Estimates, from a fitted model

Columns: ML-estimated total thermal conductivity [W m⁻¹ K⁻¹]; ML-estimated volume per atom [Å³ per atom]; ML-estimated shear modulus G [gigapascals]
SnS<sub>4</sub>Pt, 11.3 20.4 30
Sc<sub>1.11</sub>Yb<sub>0.89</sub>Si<sub>2</sub>O<sub>7</sub>, 5.0 11.98 70
CuTeS2 (space group R-3m), 1.92 21.7 21
Tm0.001Mg0.47Mo1.529O4, 4.32 11.41 68
ZnO<sub>0.95</sub>S<sub>0.05</sub>, 17.2 12.37 43
LiCd<sub>2</sub>GaO<sub>4</sub>, 8.4 13.01 33
GeP7Pd3, 6.6 16.92 57
K<sub>2</sub>Zr<sub>2</sub>Se<sub>5</sub>, 1.03 28.5 18